Estimates, from a fitted model

# ML-estimated ε_0; ML-estimated band gap E_g [eV]; ML-estimated hardness [HV]
MnH₉N₂Br₃O₂ is 6.4 3.96 70
Ga₀.₂₁In₀.₇₉N is 12.1 1.27 907
Dy₃WFeO₉ is 23.9 2.27 838
TbTa₂Yb₃O₁₁ is 21.7 4.11 1018
In₂Ga₅P₇ is 11.5 2.19 730
Sr₂CoSi₂O₆.₈₆S₀.₁₄ is 8.5 4.06 640
ScMn₂O₅ is 18.9 1.48 1261
LiGd₂AsSe₂S₃ is 20.4 1.73 238
Ba4LaAl3O10 is 16.2 5.66 637
AgMoHO₄ is 8.8 3.26 233
Cu3As1.6V0.4O8 is 9.4 2.43 549
Cs₀.₆Tl₀.₄Cl is 13.2 4.46 27.6
Ba₀.₃Sr₀.₇TiO₃ is 589 3.35 800
LuMnNbO₆ is 22.7 2.03 955
EuTaGeO₆ is 21.1 3.70 943
TbPbTaO₆ is 24.1 2.79 652